Neural-network predictions for possibly hypothetical materials.

hafnium metal (Hf) (space group No. 191), dilute solid solution of scandium; ML-r²SCAN; solution enthalpy referenced to the pure solute element: 0.03 eV
Ag3InGa2S6 (space group I-4); ML-HSE06; predicted band gap: 1.97 eV
film of TaAl₃ on Si(111), with As segregated at the interface; ML-r²SCAN with HSE06 band edges (remark: this method failed a lab check); Schottky barrier to the conduction band: 0.41 eV
MgBa₂AsP (space group No. 36), barium-site vacancy (V_Ba); ML-r²SCAN+rVV10 with HSE06 band edges (remark: further charges may be stable); (−/0) defect level above the top of the valence band: 0.24 eV
amorphous Hf₂₆.₈La₉.₉O₅₂.₅N₁₀.₇; ML-r²SCAN+rVV10 (remark: a learned potential made the glass); energy of formation: -3.39 eV per atom
Mg₂ZnO₃ (magnesium zinc oxide) (space group No. 160); ML-r²SCAN; bulk modulus K: 138 GPa
Ca₇WO₇ (calcium tungsten oxide) (space group No. 129); ML-r²SCAN; modulus of rigidity: 86 GPa
amorphous silicon-antimony-tellurium-sulfur (6 at.% Si, 10 at.% Sb, 3 at.% Te and 81 at.% S); an ML model of a learned potential; dens.: 2.58 g/cm^3
diarsenic trioxide (As₂O₃) (space group No. 14), (010) slab; ML-r²SCAN+rVV10; ionisation energy: 6.24 eV
YScInBi (space group I-42m); ML-r²SCAN; predicted band gap: 0.00 eV
CuBiS₂ (copper bismuth sulfide) (space group No. 122), (102) slab, from the bulk band edges; ML-HSE06; ionisation energy: 5.19 eV
amorphous Fe71Hf29 oxynitride with 11% N; ML-r²SCAN with HSE06's shift (remark: a learned potential made the glass; this method failed a lab check); predicted optical band gap Eg from the Tauc plot: 3.62 eV
Ba₄ZnFe₃ intermetallic (space group No. 4); ML-r²SCAN; plasma frequency: 1.28 eV
InGaSb (In content 25%)/In₀.₃₇₅Al₀.₆₂₅As₀.₁₂₅Sb₀.₈₇₅ heterojunction on Al₀.₀₆₂₅Ga₀.₉₃₇₅Sb(001); ML-HSE06 + SOC (remark: this method failed a lab check); hole barrier from the first layer into the second layer: 0.32 eV
CaBiSbO6 (space group P-31c); ML-r²SCAN and HSE06; εs: 10.1
amorphous Al₁₅.₃Sr₁₂.₂Ta₁₀.₇O₆₁.₈; ML-r²SCAN+rVV10 (remark: a learned potential made the glass); dens.: 5.22 g/cm^3
amorphous Ge28As12Te52S8; ML-r²SCAN+D3 (remark: a learned potential made the glass); predicted electronic band gap ignoring tail states: 1.03 eV
Y2HfN3 (space group Fddd); ML-r²SCAN; modulus of rigidity: 153 GPa
film of YAu on AlGaAs₂(110); ML-r²SCAN with HSE06 band edges (remark: this method failed a lab check); Schottky barrier to the conduction band: 0.71 eV
Pd with Si in solid solution (600 K); ML-r²SCAN; segregation free energy at grain boundaries (ΔF_seg): -0.94 eV
Al₂As₂OsPt (space group No. 19), vacancy-mediated aluminum self-diffusion, path: the easiest; ML-r²SCAN on a learned potential's paths; migration energy ΔEm: 1.61 eV
amorphous nickel-molybdenum-boron (84 at.% Ni, 8 at.% Mo and 8 at.% B); ML-r²SCAN (remark: a learned potential made the glass); energy of formation: 0.08 eV per atom
monolayer h-BN contacted by Pt(111); ML-r²SCAN+rVV10; unrelaxed work of adhesion: 0.49 J m-2
InAlN (In content 6.25%)/AlGaN (Al content 25%) heterojunction on In₀.₀₆₂₅Ga₀.₉₃₇₅N(0001); ML-HSE06 + SOC (remark: this method failed a lab check); hole barrier from the first layer into the second layer: -0.33 eV
BaPtInSn₂ intermetallic (space group No. 44); ML-r²SCAN; predicted band gap: 0.00 eV
amorphous SiO₂–Zr₃Ir interface; ML-r²SCAN (remark: a learned potential made the glass); unrelaxed W_sep: 2.80 J m-2
fcc Au(111) covered by trigonal MgO₂H₂(0001); ML-r²SCAN+rVV10 (remark: this method failed a lab check); work of separation: 0.42 J m-2
ErGaV₂O₈ (erbium gallium vanadium oxide) (space group No. 12); ML-HSE06 (remark: 4f levels left out); predicted band gap: 4.61 eV
bilayer AuSeS; ML-r²SCAN+rVV10 (remark: this method failed a lab check); work of separation: 0.333 J m-2
Np₃Ga₅ intermetallic (space group No. 63), (110) slab; ML-r²SCAN; work function Φ: 3.69 eV
trigonal HfTe₂(0001) contact on cubic SrO(100), fit 2; ML-r²SCAN+rVV10 with HSE06 band edges (remark: this method failed a lab check); Schottky barrier to the conduction band: 3.91 eV
Hg₂Rb₃CsPo₂ (space group No. 225); ML-r²SCAN+rVV10; bulk modulus K: 14.9 GPa